Surrogate-model predictions

{"formula": "Fm-3m BaF2(110)/Fm-3m Rb2S(110) interface", "xc": "surrogate r2SCAN+rVV10", "work of separation [J/m²]": 0.43}
{"formula": "P6/mmm TiB2(10-12)/Pbcn FeAl3Si2(100) interface", "xc": "surrogate r2SCAN+rVV10", "work of separation [J/m²]": 3.36}
{"formula": "P-3m1 CaCd2Sb2(0001)/F-43m GaP(100) interface", "xc": "surrogate r2SCAN+rVV10", "work of separation [J/m²]": 1.01}
{"formula": "Fm-3m NbC(100)/Cmcm InBr(110) interface", "xc": "surrogate r2SCAN+rVV10", "remark": "this method failed a lab check: work of separation", "work of separation [J/m²]": 0.55}
{"formula": "P63mc MoN(11-20)/P-6m2 WN(10-12) interface", "xc": "surrogate r2SCAN+rVV10", "work of separation [J/m²]": 4.01}
{"formula": "P63mc CdSe(10-10)/P-3m1 CaMg2N2(10-11) interface", "xc": "surrogate r2SCAN+rVV10", "work of separation [J/m²]": 0.64}
{"formula": "P63/mmc Al5C3N(0001)/P63/m AcCl3(10-10) interface", "xc": "surrogate r2SCAN+rVV10", "work of separation [J/m²]": 0.22}
{"formula": "Fm-3m NaBr(100)/R-3m CuFeO2(01-12) interface", "xc": "surrogate r2SCAN+rVV10", "work of separation [J/m²]": 0.4}
{"formula": "P-3m1 CaMg2As2(10-11) on P63mc InN(11-20)", "xc": "surrogate r2SCAN+rVV10", "work of separation [J/m²]": 1.45}
{"formula": "R-3m RbErO2(0001)/P-3m1 MgBr2(0001) interface", "xc": "surrogate r2SCAN+rVV10", "work of separation [J/m²]": 0.19}
{"formula": "Fm-3m Pd(111)/R-3m BaNiF6(10-10) interface", "xc": "surrogate r2SCAN+rVV10", "remark": "this method failed a lab check: work of separation", "work of separation [J/m²]": 0.88}
{"formula": "P4/nmm NdOCl(001)/Fm-3m NaBr(110) interface", "xc": "surrogate r2SCAN+rVV10", "work of separation [J/m²]": 0.34}
{"formula": "P-3m1 PdTe2(0001)/Pm-3m CsCl(110) interface", "xc": "surrogate r2SCAN+rVV10", "remark": "this method failed a lab check: work of separation", "work of separation [J/m²]": 0.27}
{"formula": "P-6m2 WN(0001)/Fm-3m PbSe(111) interface", "xc": "surrogate r2SCAN+rVV10", "remark": "this method failed a lab check: work of separation", "work of separation [J/m²]": 1.28}
{"formula": "Fm-3m Ir(111) on P43212 Y2Ge2O7(001)", "xc": "surrogate r2SCAN+rVV10", "remark": "this method failed a lab check: work of separation", "work of separation [J/m²]": 1.19}
{"formula": "Fm-3m SrSe(100)/R-3m Bi2Te3(0001) interface", "xc": "surrogate r2SCAN+rVV10", "work of separation [J/m²]": 0.31}